Estimated by a model fitted to DFT

* ScAl₃(100) grown on Ni₅Ge₃(100): estimated r2SCAN+rVV10 ideal work of separation 3.68 J/m²
* Nb₃Pt(100) grown on LaPd₃(111): estimated r2SCAN+rVV10 ideal work of separation 3.39 J/m²
* CuInSe₂(103) grown on RbDyO₂(0001): estimated r2SCAN+rVV10 ideal work of separation 0.39 J/m²
* PtSe₂(0001) grown on YPt₂(111): estimated r2SCAN+rVV10 ideal work of separation 1.96 J/m²
* Fm-3m Ni(110) on P-3m1 CaO2H2(0001): estimated r2SCAN+rVV10 (remark: this method failed a lab check: work of separation) ideal work of separation 0.71 J/m²
* Fm-3m MgO(100) on F-43m NbRuSb(110): estimated r2SCAN+rVV10 ideal work of separation 0.9 J/m²
* YScO₃(110) grown on ilmenite-type CaSnO₃(0001): estimated r2SCAN+rVV10 ideal work of separation 1.68 J/m²
* P63/mmc Cd(10-11) on Pm-3m CsAu(110): estimated r2SCAN+rVV10 (remark: this method failed a lab check: work of separation) ideal work of separation 0.78 J/m²
* RbMnF₃(100) grown on Pb₂OClF(010): estimated r2SCAN+rVV10 ideal work of separation 0.42 J/m²
* F-43m CdS(110) on R-3 CaPdF6(01-12): estimated r2SCAN+rVV10 ideal work of separation 0.59 J/m²
* V₅Si₃(100) grown on AuZn(100): estimated r2SCAN+rVV10 ideal work of separation 3.51 J/m²
* Ca(100) grown on Pt₂Si(112): estimated r2SCAN+rVV10 ideal work of separation 2.95 J/m²
* Im-3m V(100) on I-4 Cu2ZnSnS4(100): estimated r2SCAN+rVV10 (remark: this method failed a lab check: work of separation) ideal work of separation 3.69 J/m²
* I4/mmm VNi3(101) on C2/c NdNbO4(010): estimated r2SCAN+rVV10 (remark: this method failed a lab check: work of separation) ideal work of separation 2.07 J/m²
* Ag(110) grown on CoSi(110): estimated r2SCAN+rVV10 ideal work of separation 2.09 J/m²
* Ag₃Sn(001) grown on FeNi₃(111): estimated r2SCAN+rVV10 ideal work of separation 2.61 J/m²
* hexagonal NbN(101̄1) grown on Mg(0001): estimated r2SCAN+rVV10 ideal work of separation 2.33 J/m²
* rhombohedral Ga₂O₃(0001) grown on RuSb₂(110): estimated r2SCAN+rVV10 ideal work of separation 0.85 J/m²
* TiW(111) [bcc (111)] grown on Be(0001): estimated r2SCAN+rVV10 ideal work of separation 4.11 J/m²
* ScB₁₂(100) grown on 4H SiC(112̄0): estimated r2SCAN+rVV10 (remark: this method failed a lab check: work of separation) ideal work of separation 3.74 J/m²
* ScAl₃(100) grown on BaMoO₃(100): estimated r2SCAN+rVV10 ideal work of separation 2.85 J/m²
* Os(101̄0) grown on CdTe(110): estimated r2SCAN+rVV10 (remark: this method failed a lab check: work of separation) ideal work of separation 1.76 J/m²
* Pd₄S(110) grown on MgS(100): estimated r2SCAN+rVV10 (remark: this method failed a lab check: work of separation) ideal work of separation 1.46 J/m²
* Mo₂B(001) grown on Rb₂HgO₂(101): estimated r2SCAN+rVV10 (remark: this method failed a lab check: work of separation) ideal work of separation 0.5 J/m²